crystal	space group	functional	result
BiGe2La4N	Cmcm	ML-r²SCAN+rVV10	plasma frequency ωp 1.50 eV
MnMoSiTi	P4/nmm	ML-r2SCAN	plasma frequency ωp 2.77 eV
Al3Nb2Ni2Pd9	P21/c	ML-r2SCAN	plasma frequency ωp 2.62 eV
Al3InN4Y8	P63/mmc	ML-r2SCAN	plasma frequency ωp 2.98 eV
Sc2FeRu5Si2	P4/mbm	ML-r2SCAN	plasma frequency ωp 2.67 eV
Cd2Eu2Sn3	C2/m	ML-r²SCAN+rVV10	plasma frequency ωp 2.55 eV
PtTi4Y5	P4/mmm	ML-r2SCAN	plasma frequency ωp 2.04 eV
GaSr2	Cccm	ML-r2SCAN	plasma energy ħω_p (r2SCAN) 2.29 eV